Machine-learning estimates, not calculations

P21/c MoO2(10-1) on P63/m Ti3Se4(10-10) / surrogate r2SCAN+rVV10 / work of separation 1.83 J/m²
film of ZrSi2(001) on Pt(111) / surrogate r2SCAN+rVV10 / work of separation 4.71 J/m²
film of TmMg(100) on Ba2ZnO3(001) / surrogate r2SCAN+rVV10 (remark: this method failed a lab check: work of separation) / work of separation 1.54 J/m²
film of tetragonal PbTiO3(210) on SnO(001) / surrogate r2SCAN+rVV10 / work of separation 0.56 J/m²